# Machine-learning estimates for possibly hypothetical materials (not first-principles results)

We ran ML-r²SCAN+rVV10 with HSE06 band edges on Pbcn Mo2C(111) on F-43m GaP(110) (remark: this method failed a lab check) and found that its electron barrier is 1.23 eV.

We ran ML-r²SCAN+rVV10 with HSE06 band edges on TaN(10$\bar{1}$0) (P$\bar{6}$m2) on a MnTe(11$\bar{2}$0) (P6$_{3}$/mmc) substrate (remark: this method failed a lab check) and found that its electron barrier is 1.04 eV.

When Fe$_{3}$O$_{4}$(100) (Fd$\bar{3}$m) on a MgO(100) (Fm$\bar{3}$m) substrate is calculated with ML-r²SCAN+rVV10 with HSE06 band edges (remark: this method failed a lab check), the electron barrier is 3.44 eV.

We ran ML-r²SCAN+rVV10 with HSE06 band edges on HfSiS(001) (P4/nmm) on a GeS(001) (Pnma) substrate (remark: this method failed a lab check) and found that its electron barrier is 1.15 eV.

When Zr(0001) (P6$_{3}$/mmc) on a Sc$_{2}$O$_{3}$(110) (Ia$\bar{3}$) substrate is calculated with ML-r²SCAN+rVV10 with HSE06 band edges (remark: this method failed a lab check), the electron barrier is 1.10 eV.

When R-3m LiPb(10-11) on C2/c Al2Ge2O7(110) is calculated with ML-r²SCAN+rVV10 with HSE06 band edges (remark: this method failed a lab check), the electron barrier is 0.78 eV.

We ran ML-r²SCAN+rVV10 with HSE06 band edges on Bi$_{4}$Se$_{3}$(0001) (R$\bar{3}$m) on a RhF$_{3}$(01$\bar{1}$2) (R$\bar{3}$c) substrate (remark: this method failed a lab check) and found that its electron barrier is 1.30 eV.

When P63/mcm Hf5Ge3(10-10) on Cmce KO(010) is calculated with ML-r²SCAN+rVV10 with HSE06 band edges (remark: this method failed a lab check), the electron barrier is 1.29 eV.

When PdCoO$_{2}$(0001) (R$\bar{3}$m) on a HfO$_{2}$(001) (P4$_{2}$/nmc) substrate is calculated with ML-r²SCAN+rVV10 with HSE06 band edges (remark: this method failed a lab check), the electron barrier is 2.26 eV.

When Ti$_{3}$AlC$_{2}$(0001) (P6$_{3}$/mmc) on an AlAs(110) (F$\bar{4}$3m) substrate is calculated with ML-r²SCAN+rVV10 with HSE06 band edges (remark: this method failed a lab check), the electron barrier is 0.59 eV.

We ran ML-r²SCAN+rVV10 with HSE06 band edges on Fm-3m ScSe(100) on Immm Li2PdO2(001) (remark: this method failed a lab check) and found that its electron barrier is 1.03 eV.

When I4/mmm WSi2(001) on R-3m GeSb2Te4(0001) is calculated with ML-r²SCAN+rVV10 with HSE06 band edges (remark: this method failed a lab check), the electron barrier is -0.03 eV.

When Cmcm ZrSi2(010) on I4/mcm KN3(100), fit 2 is calculated with ML-r²SCAN+rVV10 with HSE06 band edges (remark: this method failed a lab check), the electron barrier is 1.65 eV.

We ran ML-r²SCAN+rVV10 with HSE06 band edges on W$_{5}$Si$_{3}$(100) (I4/mcm) on a CuInO$_{2}$(01$\bar{1}$2) (R$\bar{3}$m) substrate (remark: this method failed a lab check) and found that its electron barrier is 0.32 eV.

We ran ML-r²SCAN+rVV10 with HSE06 band edges on CuSe$_{2}$(010) (Pnnm) on a RbLuO$_{2}$(0001) (R$\bar{3}$m) substrate (remark: this method failed a lab check) and found that its electron barrier is 4.35 eV.

When ZrB$_{2}$(11$\bar{2}$0) (P6/mmm) on a RbF(100) (Fm$\bar{3}$m) substrate is calculated with ML-r²SCAN+rVV10 with HSE06 band edges (remark: this method failed a lab check), the electron barrier is 1.46 eV.

We ran ML-r²SCAN+rVV10 with HSE06 band edges on P63/mmc Tl(0001) on Pm-3m BaSnO3(110), fit 3 (remark: this method failed a lab check) and found that its electron barrier is -0.41 eV.

We ran ML-r²SCAN+rVV10 with HSE06 band edges on P63/mmc NbSe2(0001) on Ia-3 Y2O3(110) (remark: this method failed a lab check) and found that its electron barrier is 4.35 eV.

We ran ML-r²SCAN+rVV10 with HSE06 band edges on TaB(010) (Cmcm) on a CdH$_{2}$(0001) (P$\bar{3}$m1) substrate (remark: this method failed a lab check) and found that its electron barrier is 0.36 eV.

When I4/mmm In(110) on R-3m KYS2(0001) is calculated with ML-r²SCAN+rVV10 with HSE06 band edges (remark: this method failed a lab check), the electron barrier is 2.57 eV.

When YGe$_{3}$(010) (Cmcm) on a GeO$_{2}$(100) (P4$_{2}$/mnm) substrate is calculated with ML-r²SCAN+rVV10 with HSE06 band edges (remark: this method failed a lab check), the electron barrier is -0.21 eV.

When I4/mmm NbPd3(001) on Ia-3 AgSbF6(100) is calculated with ML-r²SCAN+rVV10 with HSE06 band edges (remark: this method failed a lab check), the electron barrier is 0.06 eV.

We ran ML-r²SCAN+rVV10 with HSE06 band edges on ZrB$_{2}$(10$\bar{1}$1) (P6/mmm) on a ThOTe(001) (P4/nmm) substrate (remark: this method failed a lab check) and found that its electron barrier is -0.26 eV.

When Ag(100) (Fm$\bar{3}$m) on a SrN$_{2}$O$_{6}$(111) (Pa$\bar{3}$) substrate is calculated with ML-r²SCAN+rVV10 with HSE06 band edges (remark: this method failed a lab check), the electron barrier is 0.58 eV.

We ran ML-r²SCAN+rVV10 with HSE06 band edges on Ni$_{3}$Sn$_{4}$(001) (C2/m) on a ZnS(110) (F$\bar{4}$3m) substrate (remark: this method failed a lab check) and found that its electron barrier is 1.59 eV.

When LaNi$_{2}$(110) (Fd$\bar{3}$m) on a MgMoO$_{4}$(110) (C2/m) substrate is calculated with ML-r²SCAN+rVV10 with HSE06 band edges (remark: this method failed a lab check), the electron barrier is 0.69 eV.

When Hf(0001) (P6$_{3}$/mmc) on a GeSe(100) (Pnma) substrate is calculated with ML-r²SCAN+rVV10 with HSE06 band edges (remark: this method failed a lab check), the electron barrier is 0.36 eV.

When Mn$_{2}$Au(110) (I4/mmm) on a NdAlO$_{3}$(01$\bar{1}$2) (R$\bar{3}$c) substrate, coincidence cell 3 is calculated with ML-r²SCAN+rVV10 with HSE06 band edges (remark: this method failed a lab check; 4f levels left out), the electron barrier is 2.46 eV.

When B$_{13}$C$_{2}$(0001) (R$\bar{3}$m) on a MgNb$_{2}$O$_{6}$(100) (Pbcn) substrate is calculated with ML-r²SCAN+rVV10 with HSE06 band edges (remark: this method failed a lab check), the electron barrier is 0.93 eV.

We ran ML-r²SCAN+rVV10 with HSE06 band edges on W$_{2}$C(010) (Pbcn) on a CdAs$_{2}$O$_{6}$(10$\bar{1}$0) (P$\bar{3}$1m) substrate (remark: this method failed a lab check) and found that its electron barrier is 0.32 eV.

We ran ML-r²SCAN+rVV10 with HSE06 band edges on TiSi$_{2}$(010) (Fddd) on a Bi$_{2}$O$_{2}$Te(101) (I4/mmm) substrate (remark: this method failed a lab check) and found that its electron barrier is -0.59 eV.

When TiN(100) (Fm$\bar{3}$m) on a BeSe(110) (F$\bar{4}$3m) substrate is calculated with ML-r²SCAN+rVV10 with HSE06 band edges (remark: this method failed a lab check), the electron barrier is 0.78 eV.